Surrogate-model predictions

tetragonal cadmium silicon arsenide (101) covered by cubic iron rhodium (100) by ML-predicted r2SCAN+rVV10 (remark: this method failed a lab check: work of separation) → interface separation energy 2.01 J/m2